{"formula": "AuSi3C4As", "sg": "C2/c", "xc": "ML-r2SCAN", "predicted bandgap [eV]": 0.24}